Ge4Mn6Rh5 (space group P63cm) / ML-r²SCAN / elastic constant (C11) 233 GPa
K3NaS6U2 (space group I4/mmm) / ML-r2SCAN+rVV10 / elastic constant (C11) 80 GPa